ML estimates.

* NiSb(101̄1) (P6₃/mmc) on top of Al(100) (Fm3̄m): ML-r2SCAN+rVV10 (remark: this method failed a lab check) ideal work of separation 2.8 J/m2
* Pa-3 MgSe2(110) on Fm-3m PrN(100): ML-r2SCAN+rVV10 (remark: this method failed a lab check) ideal work of separation 0.9 J/m2
* Mo₂C(101) (Pbcn) on top of Mg₂PN₃(100) (Cmc2₁): ML-r2SCAN+rVV10 (remark: this method failed a lab check) ideal work of separation 2.3 J/m2
* ZrSi₂(010) (Cmcm) on top of SiO₂(101̄0) (P3₂21): ML-r2SCAN+rVV10 (remark: this method failed a lab check) ideal work of separation 3.0 J/m2